Approximate values from a learned model for known or invented materials:

We ran ML-r2SCAN meta-GGA on PbSc2S4 (#9) and found that its electronic permittivity is 8.3.
We ran ML-r²SCAN on a learned potential's paths on diffusion of interstitial O in Mg2AsO (#194) (path: the easiest) and found that its migration barrier is 0.58 eV.
When the CaHfxSn1−xO3 (x = 0.75)/SrZrxHf1−xO3 (x = 0.5) heterojunction (substrate: YScO3(001)) is calculated with an ML model of a dielectric-dependent hybrid + SOC (remark: this method failed a lab check), the electron barrier from the first layer into the second is -0.60 eV.
When a monoclinic HfZrO4(001) [ferroelectric hafnia (100)]/K3OI(100) junction is calculated with ML-r²SCAN+rVV10 with HSE06 band edges, the valence offset (film less substrate) is -1.85 eV.